Values estimated by a neural network for materials that may not exist (not calculations).

With ML-r2SCAN, we obtain for monoclinic Ni4PPtRh (Cm) a formation energy of -0.2 eV per atom. With ML-r2SCAN, we obtain for a (0 1 0)-oriented surface of monoclinic Ge2Sb (C2/m) a workfunction of 4.6 eV.